Approximate values: calculated results with some random noise added.

For Al$_{2}$O$_{3}$ with a crystalline Mo$_{3}$Al overlayer, interfacial oxygen 2 nm⁻² (remark: a learned potential made the glass), the approximate r2SCAN unrelaxed W$_{sep}$ is 1.5 J m⁻².
We report the approximate r2SCAN dopant energy difference (Si$_{0.5}$Ge$_{0.5}$ interior minus Si interior) for Se in place of Ge or Si at the interface of Si0.5Ge0.5 on Si(111) (1.95×10¹⁴ per cm²) (remark: the alloy is an ordered stand-in) as about 0.03 eV.
If approximate HSE06 is used for the In$_{0.5}$Al$_{0.5}$P/In$_{0.5}$Ga$_{0.5}$P(001) heterojunction with an interfacial H interstitial (1.55 x 10^14 cm^-2), the resulting energy of partitioning from In$_{0.5}$Ga$_{0.5}$P into In$_{0.5}$Al$_{0.5}$P is 0.0 eV.
The migration barrier along [0 1 0] obtained with approximate r2SCAN for diffusion of the $\mathrm{F_{N}}$-$\mathrm{V_{N}}$ complex in disilicon dinitride oxide (Si$_{2}$N$_{2}$O) (Cmc2$_{1}$, orthorhombic, q=+3) (remark: r2SCAN's barrier changed by -0.31 eV from the smaller supercell to the larger, so it may not be converged in the cell's size; The guest and the vacancy have formal charges of one sign, so they may repel, and be kept together only by the definition; At the highest saddle the closed shell isn't the lowest electronic state) is 4.4 eV.
Using approximate r²SCAN+rVV10 with HSE06 band edges, we find that the conduction-band edge of CdGeAs$_{2}$ above that of MgMoN$_{2}$ for the CdGeAs$_{2}$ (100)/MgMoN$_{2}$ (10$\bar{1}$2) interface is about -1.4 eV.
For a system consisting of the BP (100)/KI (100) interface, the approximate r²SCAN+rVV10 with HSE06 band edges valence-band edge of BP above that of KI is about 1.10 eV.
The approximate HSE06 value of the migration barrier along [1 0 1] for Ta migration by the interstitial mechanism in HfO2 (P21/c, monoclinic, charge +2, unpaired electrons: 1) is 2.7 eV.
Going by approximate r2SCAN, the (0/-) level relative to the valence band maximum for a pair made of an Al dopant on a B site and a C dopant on a B site ($\mathrm{Al_{B}}$–$\mathrm{C_{B}}$) in hexagonal boron nitride should be about 4.07 eV.
In the approximate HSE06 description of a pair made of a C dopant on a B site and a vacancy on the B sublattice ($\mathrm{C_{B}}$–$\mathrm{V_{B}}$) in c-boron nitride, the (0/-) level relative to the valence band maximum is about 2.1 eV.
The short answer is that the approximate r2SCAN energy of the lowest-lying structure found with net charge -1 and pair distance 4.37 Å, referenced to the closest pair for a pair made of a Be dopant on an Al site and a Sc dopant on an Al site ($\mathrm{Be_{Al}}$–$\mathrm{Sc_{Al}}$) in w-aluminium nitride is 0.0 eV.
With exchange and correlation described by approximate HSE06, the pairing energy for neutral pair from neutral constituents (energy released on pairing) for a pair made of a C dopant on an O site and a Ca dopant on an Al site ($\mathrm{C_{O}}$–$\mathrm{Ca_{Al}}$) in sapphire (aluminium oxide) is 2.99 eV.
